ScMoB4 (Pbam) / ML-r²SCAN+rVV10 / average lattice thermal conductivity κL at room temperature without isotope scattering (Boltzmann transport equation, r2SCAN): 47 W m-1 K-1
Mn2MgTe3 (Cmc21), temperature: 300 / ML-r²SCAN+rVV10 / average lattice thermal conductivity κL at room temperature without isotope scattering (Boltzmann transport equation, r2SCAN): 7 W m-1 K-1
Ba2LaNbO6 (Fm-3m), at 300 K / ML-r²SCAN / lattice contribution to thermal conductivity in the isotopically pure limit: 1.6 W m-1 K-1
NaNdTi2O6 (P-1), at 300 K / ML-r²SCAN / lattice contribution to thermal conductivity in the isotopically pure limit: 2.9 W m-1 K-1
magnesium chromate (MgCrO4) (Cmcm), at 300 K / ML-r²SCAN / lattice contribution to thermal conductivity in the isotopically pure limit: 10 W m-1 K-1
Mg2Cd3HgTe6 (I-4) / ML-r²SCAN+rVV10 / average lattice thermal conductivity κL at room temperature without isotope scattering (Boltzmann transport equation, r2SCAN): 1.4 W m-1 K-1
KIn2Ge2S16 (Cmc21), at 300 K / ML-r²SCAN+rVV10 / lattice contribution to thermal conductivity in the isotopically pure limit: 0.5 W m-1 K-1
Ba8Bi3AsSe2 (P21/m), at 300 K / ML-r²SCAN+rVV10 / lattice contribution to thermal conductivity in the isotopically pure limit: 0.6 W m-1 K-1
palmierite-type barium orthovanadate, temperature: 300 / ML-r²SCAN / average lattice thermal conductivity κL at room temperature without isotope scattering (Boltzmann transport equation, r2SCAN): 1.1 W m-1 K-1
GaGeTe3 (P-31m) / ML-r²SCAN+rVV10 / average lattice thermal conductivity κL at room temperature without isotope scattering (Boltzmann transport equation, r2SCAN): 1.2 W m-1 K-1
Zn2SiSe4 (I-42m) / ML-r²SCAN / average lattice thermal conductivity κL at room temperature without isotope scattering (Boltzmann transport equation, r2SCAN): 8 W m-1 K-1
RbNaTiTe3 (C2/c) / ML-r²SCAN / average lattice thermal conductivity κL at room temperature without isotope scattering (Boltzmann transport equation, r2SCAN): 0.5 W m-1 K-1
AgAlTeSe (Cc), temperature: 300 / ML-r²SCAN / average lattice thermal conductivity κL at room temperature without isotope scattering (Boltzmann transport equation, r2SCAN): 1.0 W m-1 K-1
MnInAlTe4 (I-4) / ML-r²SCAN+rVV10 / average lattice thermal conductivity κL at room temperature without isotope scattering (Boltzmann transport equation, r2SCAN): 4 W m-1 K-1
Mg2Mn3ZnO9 (R-3) / ML-r²SCAN+rVV10 / average lattice thermal conductivity κL at room temperature without isotope scattering (Boltzmann transport equation, r2SCAN): 16 W m-1 K-1
HfZrRh2Sb2 (R3m), at 300 K / ML-r²SCAN / lattice contribution to thermal conductivity in the isotopically pure limit: 15 W m-1 K-1